Surrogate-model predictions for real and hypothetical materials (not first-principles results)

Calculations on LaMg3P3 [P6_3/mmc] with ML-r2SCAN meta-GGA yield an electron effective mass along c of 1.45 m_0. With ML-r2SCAN meta-GGA, we obtain for KCdCl3 [Pnma] an electron effective mass along c of 0.51 m_0. Calculations on NaCaGaF6 [P-3] with ML-r2SCAN meta-GGA yield an electron effective mass along c of 0.61 m_0. With ML-r2SCAN+rVV10, we obtain for AgTaBr3Cl3 [R3m] an electron effective mass along c of 2.75 m_0. Calculations on C33H20 [I-4] with ML-r2SCAN+rVV10 yield an electron effective mass along c of 3.9 m_0. Calculations on KTbCr2O8 [P2_12_12_1] with ML-r2SCAN meta-GGA yield an electron effective mass along c of 8.3 m_0. With ML-r2SCAN+rVV10, we obtain for Sr3SnSe4 [Pmm2] an electron effective mass along c of 0.32 m_0. With ML-r2SCAN+rVV10, we obtain for C14H8ClOBr4 [P2/c] an electron effective mass along c of 2.63 m_0. With ML-r2SCAN+rVV10, we obtain for C12H11NO2S2 [P-1] an electron effective mass along c of 3.8 m_0. Calculations on Sn2IF3 [Cmcm] with ML-r2SCAN meta-GGA yield an electron effective mass along c of 0.40 m_0. Calculations on C16H13IN2S [P-1] with ML-r2SCAN+rVV10 yield an electron effective mass along c of 4.0 m_0. With ML-r2SCAN meta-GGA, we obtain for CdReO4Cl [Ima2] an electron effective mass along c of 4.4 m_0. With ML-r2SCAN meta-GGA, we obtain for Ba4AlIr2O10 [Cmc2_1] an electron effective mass along c of 12.3 m_0. With ML-r2SCAN meta-GGA, we obtain for SrZrN2 [P-1] an electron effective mass along c of 0.43 m_0. With ML-r2SCAN meta-GGA, we obtain for Ac2PH3 [P-3m1] an electron effective mass along c of 0.43 m_0. With ML-r2SCAN+rVV10, we obtain for Sn2SeS2O [P2_1] an electron effective mass along c of 0.33 m_0. Calculations on Cs6Te4Pd3S2 [C2/m] with ML-r2SCAN+rVV10 yield an electron effective mass along c of 1.75 m_0. Calculations on K4CaSr3F12 [R-3m] with ML-r2SCAN meta-GGA yield an electron effective mass along c of 0.60 m_0. With ML-r2SCAN meta-GGA, we obtain for TmMg3GaO6 [R3m] an electron effective mass along c of 0.45 m_0. With ML-r2SCAN+rVV10, we obtain for Rb2SnICl5 [I4mm] an electron effective mass along c of 0.38 m_0. With ML-r2SCAN+U, we obtain for MgNiZrO4 [P2/c] an electron effective mass along c of 3.4 m_0. With ML-r2SCAN+rVV10, we obtain for SbTeCl [P3m1] an electron effective mass along c of 0.53 m_0. With ML-r2SCAN+U, we obtain for Y3VO6 [Cmc2_1] an electron effective mass along c of 10.8 m_0. With ML-r2SCAN meta-GGA, we obtain for YSbO4 [I4_1/a] an electron effective mass along c of 0.49 m_0. Calculations on Bi2TeS5 [Pmmn] with ML-r2SCAN+rVV10 yield an electron effective mass along c of 1.39 m_0. With ML-r2SCAN+rVV10, we obtain for CsCuS [P-3] an electron effective mass along c of 0.51 m_0. Calculations on CsK3Au6S5 [P31m] with ML-r2SCAN+rVV10 yield an electron effective mass along c of 0.79 m_0. With ML-r2SCAN+rVV10, we obtain for ZnAl4Te7 [Cm] an electron effective mass along c of 0.60 m_0. With ML-r2SCAN+rVV10, we obtain for Ba2MgS3 [Pnma] an electron effective mass along c of 0.73 m_0. Calculations on WAsO5 [P2_12_12_1] with ML-r2SCAN+U yield an electron effective mass along c of 2.16 m_0. With ML-r2SCAN+U, we obtain for Mg14CoAlO16 [Pmmm] an electron effective mass along c of 0.40 m_0. Calculations on K3Fe3PbO8 [R-3m] with ML-r2SCAN meta-GGA yield an electron effective mass along c of 1.17 m_0.